About these data: all values are estimated by a machine-learned model of the named method and are neither calculated nor measured. Some random noise has been added.

Using ML-predicted DFT-r2SCAN, we find that the segregation energy per dopant atom for Fe3Si (D03) on SiGe(110) with one manganese atom in an interstitial position at the interface (remark: an idealized interface) is about -2.6 eV.
If ML-predicted DFT-r2SCAN is used for an interstitial iron atom at the plane of contact between Zr3Si2 (U3Si2 type) and Ge(111) (remark: an idealized interface), the resulting dopant segregation energy is -2.5 eV.
The ML-predicted DFT-r2SCAN functional places the interface segregation energy (referenced to the dopant inside the semiconductor, negative if the best interface site attracts it) for a single palladium interstitial at the buried interface of Cr3Si (A15)-covered Si(110) (remark: an idealized interface) at -1.95 eV.
For a substitutional zinc atom sitting between the Pt3Sn (relaxed from COD 1523555) film and the Si(001) surface (remark: an idealized interface), the bulk-to-interface segregation energy expected from ML-predicted DFT-r2SCAN is -1.2 eV.
The ML-predicted DFT-r2SCAN value of the segregation energy per atom (most stable interface position minus a position inside the semiconductor) for substitutional nitrogen at the SiGe(001) face beneath a layer of CoSi (remark: an idealized interface) is -1.3 eV.
With ML-predicted DFT-r2SCAN, the best-site segregation energy for titanium at an interstitial site at the Ge(110) face beneath a layer of NbGe2 (remark: an idealized interface) is -2.73 eV.
Here the dopant segregation energy (positive if the dopant prefers the semiconductor interior to every interface site) for interstitial lithium at the Si(110) face beneath a layer of WN (WC type) (remark: an idealized interface) is given by ML-predicted DFT-r2SCAN as -1.5 eV.
Modelling an interstitial chromium atom in the interfacial region of SrSi/SiGe(110) (remark: an idealized interface) with ML-predicted DFT-r2SCAN, one finds that the segregation energy (negative when the best interface site is more stable than a site inside the semiconductor) is -1.38 eV.
